{"compound": "(TiO2)0.73(GeO2)0.22(HfO2)0.05 glass", "method": "ML-r2SCAN meta-GGA", "remark": "a learned potential made the glass", "static k value": 21.3}
{"compound": "(SiO2)0.71(TiO2)0.197(Al2O3)0.093 glass", "method": "ML-r²SCAN+rVV10", "remark": "a learned potential made the glass", "elastic modulus [GPa]": 70}
{"compound": "HfN(100) (Fm-3m)/Au2O3(010) (Fdd2) interface", "method": "ML-r²SCAN+rVV10 with HSE06 band edges", "remark": "this method failed a lab check", "Schottky barrier Φ_n [eV]": 1.25}
{"compound": "Na3Ce2HfS6", "space_group": "C2/m, No. 12", "method": "ML-r2SCAN meta-GGA", "ħω_p [eV]": 1.23}
{"compound": "Bi7Zn", "space_group": "I4/mmm, No. 139", "method": "ML-DFT (PBEsol)", "ΔE_f [eV atom⁻¹]": 0.09}
{"compound": "Mn4Al8FeCo2Pt", "space_group": "C2/m, No. 12", "method": "ML-r2SCAN meta-GGA", "ħω_p [eV]": 3.15}
{"compound": "interface of In0.25Al0.1875Ga0.5625As with In0.125Al0.875As0.8125Sb0.1875 (substrate: InP(001))", "method": "ML-HSE06 + spin-orbit coupling", "remark": "this method failed a lab check", "conduction-band offset (In0.125Al0.875As0.8125Sb0.1875 minus In0.25Al0.1875Ga0.5625As) [eV]": 0.52}
{"compound": "PdPt3Cu2", "space_group": "P-3m1", "method": "ML-r2SCAN meta-GGA", "ħω_p [eV]": 6.57}
{"compound": "KInBr3", "space_group": "P-3, No. 147", "system": "interstitial H atom", "method": "ML-r²SCAN+rVV10 with HSE06 band edges", "remark": "further charges may be stable", "(0/-) CTL above the VBM [eV]": 2.30}
{"compound": "K2ZnSnTe4", "space_group": "I-42m, No. 121", "method": "ML-r²SCAN+rVV10", "ΔE_f [eV atom⁻¹]": -0.77}
{"compound": "BaPr2CuO5", "space_group": "P3, No. 143", "method": "ML-r2SCAN meta-GGA", "electron effective mass [m0]": 12.4}
{"compound": "AuIn2(111)/WSSe monolayer (Se side down) contact", "method": "ML-r²SCAN+rVV10", "unrelaxed interfacial cleavage energy [J m⁻²]": 0.39}
{"compound": "K2NaInP2", "space_group": "Ibam, No. 72", "system": "P-on-Na antisite defect", "method": "ML-r²SCAN+rVV10 with HSE06 band edges", "remark": "further charges may be stable", "(+/0) CTL above the VBM [eV]": 0.93}
{"compound": "CaY3Cd4Bi3S14", "space_group": "Pna21", "method": "ML-r2SCAN meta-GGA", "ε_∞ (r2SCAN)": 7.26}
{"compound": "FeZn2GaSe4", "space_group": "I-42m", "system": "Ga on Zn's site", "method": "ML-r²SCAN with HSE06 band edges", "remark": "further charges may be stable", "(+/0) CTL above the VBM [eV]": 1.57}
{"compound": "(TiO2)0.474(Al2O3)0.199(HfO2)0.244(Y2O3)0.083 glass", "method": "ML-r²SCAN+rVV10", "remark": "a learned potential made the glass", "mass density (ρ) [g/cm3]": 5.16}
{"compound": "Li3NbO4(110) (I-43m)/LaSb5O12(10-14) (R-3m) junction", "method": "ML-r²SCAN+rVV10 with HSE06 band edges", "valence-band offset (Li3NbO4 minus LaSb5O12) [eV]": -0.11}
{"compound": "LiMgAlP2", "space_group": "Imm2, No. 44", "system": "evaluated at temperature T = 300 K", "method": "ML-r²SCAN+rVV10", "phonon thermal conductivity of the isotopically pure crystal [W/m-K]": 10.5}
{"compound": "Li3FeO3", "space_group": "Pnma, No. 62", "system": "Mn substituting for Fe, under the most favorable growth conditions for the defect", "method": "ML-r²SCAN with HSE06 band edges", "remark": "further charges may be stable", "midgap formation energy [eV]": 0.64}
{"compound": "K2Mn2Si3O9", "space_group": "Pc, No. 7", "method": "ML-r2SCAN meta-GGA", "bulk modulus B [GPa]": 57}
{"compound": "GaN–Ge0.9Sc0.1O1.95 interface", "method": "ML-r²SCAN with hybrid band edges", "remark": "a learned potential made the glass; this method failed a lab check", "ΔE_c (Ge0.9Sc0.1O1.95 minus GaN) [eV]": 1.05}
{"compound": "ZrBr", "space_group": "R-3m, No. 166", "method": "ML-r²SCAN+rVV10", "ħω_p [eV]": 0.88}
{"compound": "Au(111) (Fm-3m)/RuGa2(010) (Fddd) interface", "method": "ML-r²SCAN+rVV10 with HSE06 band edges", "remark": "this method failed a lab check", "Schottky barrier Φ_n [eV]": 0.84}
{"compound": "Ag2UO4", "space_group": "Cmce", "system": "(010) surface, from the bulk band edges", "method": "ML-HSE06 hybrid DFT", "ionization potential [eV]": 6.57}
{"compound": "(HfO2)0.41(SiO2)0.386(Al2O3)0.12(Y2O3)0.084 glass", "method": "ML-r²SCAN+rVV10", "remark": "a learned potential made the glass", "mass density (ρ) [g/cm3]": 5.42}
{"compound": "Ca2Au4Al3", "space_group": "Cmce, No. 64", "method": "ML-r2SCAN meta-GGA", "estimated E_g [eV]": 0.00}
{"compound": "MgSn(YO3)2", "space_group": "R-3, No. 148", "system": "Zr substituting for Y", "method": "ML-r²SCAN with HSE06 band edges", "remark": "further charges may be stable", "(0/-) CTL above the VBM [eV]": 5.10}
{"compound": "PbBi3", "space_group": "P-3m1, No. 164", "method": "ML-r²SCAN, quasi-harmonic to first order", "r²SCAN orientation-averaged coefficient of linear thermal expansion at 300 K [10⁻⁶/K]": 15.3}
{"compound": "Ge25As29Se46 glass", "method": "ML-r²SCAN+rVV10", "remark": "a learned potential made the glass", "mass density (ρ) [g/cm3]": 4.47}
{"compound": "Sc5Pd2Al4(0 1 0) slab", "space_group": "Pbam, No. 55", "method": "ML-r2SCAN meta-GGA", "surface energy σ [J m⁻²]": 1.60}
{"compound": "Li3VS4", "space_group": "P-43m, No. 215", "system": "vanadium-on-Li antisite defect", "method": "ML-r²SCAN+rVV10 with HSE06 band edges", "remark": "further charges may be stable", "(+/0) CTL above the VBM [eV]": 2.03}
{"compound": "YAgSe2", "space_group": "P212121", "system": "Zr on Y's site", "method": "ML-DD-RSH-CAM", "remark": "further charges may be stable", "(0/-) CTL above the VBM [eV]": 2.15}